Predictions of a model fitted to DFT for real and hypothetical materials:

According to ML-r2SCAN meta-GGA, KRb7Ca8As8 (F-43m) (at 300 K) has a wavenumber below which vibrational modes carry 90% of the heat current of 109 cm⁻¹.
According to ML-r²SCAN+U, Ca5Sc3O12Br (P63) (at 300 K) has a wavenumber below which vibrational modes carry 90% of the heat current of 260 cm⁻¹.
According to ML-r2SCAN meta-GGA, SrSb2O6 (P-31m) (at 300 K) has a wavenumber below which vibrational modes carry 90% of the heat current of 221 cm⁻¹.
According to ML-r2SCAN meta-GGA, CdGdOP (R-3m, No. 166) (T = 300 K) has a wavenumber below which vibrational modes carry 90% of the heat current of 115 cm⁻¹.
According to ML-r2SCAN meta-GGA, CdGeN4Tl2 (I-42m, No. 121) (T = 300 K) has a wavenumber below which vibrational modes carry 90% of the heat current of 125 cm⁻¹.
At the ML-r²SCAN+rVV10 level, AlBaS4Sb (P21/m, No. 11) (T = 300 K) shows a wavenumber below which vibrational modes carry 90% of the heat current of 136 cm⁻¹.
According to ML-r2SCAN meta-GGA, As3Ca3N7 (P2/c, No. 13) (T = 300 K) has a wavenumber below which vibrational modes carry 90% of the heat current of 378 cm⁻¹.
At the ML-r2SCAN meta-GGA level, B2CaO8Si2 (P-1, No. 2) (T = 300 K) shows a wavenumber below which vibrational modes carry 90% of the heat current of 499 cm⁻¹.